hexagonal Sn₄Ag₃Mn₄Hf in P6₃/mmc, no. 194 by ML-r2SCAN -> permittivity at 633 nm (ε2) 22.9